Machine-learning estimates for real and hypothetical materials (not first-principles results)

crystal & symmetry & functional & density of states at the Fermi level [per eV per atom] \\
\hline
monoclinic Sc$_{3}$CoPd$_{2}$Ga$_{3}$ & Cm & ML-r²SCAN & 0.534 \\